A fitted model's guesses (not first-principles results):

K2Ce(OH)6 (R-3, No. 148) | ML-r2SCAN | effective mass of holes: 6.9 m_0
CuBeGaSe3(33-1) surface (Cc, No. 9) | ML-r2SCAN | surface energy: 0.46 J/m^2
AgZnInTe3 (Cm), Zn on Ag's site, in the growth that favours it most | ML-r2SCAN+rVV10 with HSE06 band edges (remark: further charges may be stable) | E_form (EF at midgap): 0.37 eV
haydeeite (Cu3Mg(OH)6Cl2) | ML-r2SCAN+U | effective mass of holes: 5.2 m_0
amorphous SiO2/HfO2 with an oxide layer of 50% Ge and 50% Eu | ML-r2SCAN (remark: a learned potential made the glass; this method failed a lab check; the HfO2 is largely crystalline) | ΔVt: -0.262 V
beta-sodium tetrahydridoborate (P42/nmc, No. 137) | ML-HSE06 | high-frequency dielectric constant: 2.38
amorphous Si93Y7 oxide | ML-HSE06 (remark: a learned potential made the glass) | predicted electronic band gap taking tail states into account: 6.26 eV
Y4Ti3O12(0001) surface (R-3, No. 148) | ML-r2SCAN | ionisation energy: 6.10 eV
Cu2ZnIrGe2 (Ibam) | ML-HSE06 | predicted E_gap: 0.00 eV
La4IrTe3 (Cmmm) | ML-r2SCAN+rVV10 | Drude plasma energy ħΩ_p: 2.15 eV
KNa2LiBr4 (Cmcm) | ML-TASK | predicted E_gap: 6.71 eV
MgBeAs2Se2 (Pm, No. 6) | ML-r2SCANh | ε(0): 8.9